A fitted model's guesses for real and hypothetical materials

Calculations on RhIr2Zn7 (I4/mmm) with ML-r2SCAN yield a predicted energy gap of 0.00 eV.